Values estimated by a neural network for known or invented materials (not simulated directly):

[ML-r2SCAN+rVV10] cubic Ir(111)/monoclinic ScTaO4(010) (remark: this method failed a lab check): ideal work of separation (W_sep) = 1.27 J/m2
[ML-r2SCAN+rVV10] I4/mmm Y2BiO2(103) on Fm-3m ZrC(100) (remark: this method failed a lab check): ideal work of separation (W_sep) = 1.31 J/m2
[ML-r2SCAN+rVV10] monoclinic ScAl3N4(010) [wurtzite (11-20)]/cubic Ge(100) (remark: this method failed a lab check): ideal work of separation (W_sep) = 1.48 J/m2
[ML-r2SCAN+rVV10] cubic LaPd3(110)/hexagonal MoN(10-10) (remark: this method failed a lab check): ideal work of separation (W_sep) = 2.90 J/m2
[ML-r2SCAN+rVV10] zircon-type CaCrO4(110)/orthorhombic PtSi(101) (remark: this method failed a lab check): ideal work of separation (W_sep) = 1.15 J/m2
[ML-r2SCAN+rVV10] orthorhombic Ta3N5(110)/orthorhombic antiperovskite Ba3GeO(010) (remark: this method failed a lab check): ideal work of separation (W_sep) = 1.57 J/m2
[ML-r2SCAN+rVV10] antifluorite Rh2P(111)/trigonal CaZn2P2(0001) (remark: this method failed a lab check): ideal work of separation (W_sep) = 1.84 J/m2
[ML-r2SCAN+rVV10] rhombohedral RbLuSe2(0001)/trigonal Mg3Nb6O11(01-12) (remark: this method failed a lab check): ideal work of separation (W_sep) = 0.40 J/m2
[ML-r2SCAN+rVV10] fcc Au(100)/monoclinic SrSiO3(10-1) (remark: this method failed a lab check): ideal work of separation (W_sep) = 0.61 J/m2
[ML-r2SCAN+rVV10] rock-salt MgO(100)/cubic YPd3(100) (remark: this method failed a lab check): ideal work of separation (W_sep) = 1.27 J/m2
[ML-r2SCAN+rVV10] orthorhombic OsP2(101)/tetragonal BaTiO3(100) (remark: this method failed a lab check): ideal work of separation (W_sep) = 1.71 J/m2
[ML-r2SCAN+rVV10] I4/mcm Ir3Si(101) on P-31m PbSb2O6(11-20) (remark: this method failed a lab check): ideal work of separation (W_sep) = 1.98 J/m2